# Approximate values from a learned model for possibly hypothetical materials (not simulated directly)

CaF6Mn2 in P-42c by ML-HSE06 -> electronic dielectric constant 2.16
K4Ba2SIBr5 in P42/n by ML-r2SCAN -> clamped-ion permittivity ε∞ computed with the r2SCAN functional 2.87
F7Sr2 in Imma by ML-r2SCAN+U and HSE06 -> electronic dielectric constant 2.71
Al12O19Sr in P63mc by ML-r2SCAN -> electronic dielectric constant 3.10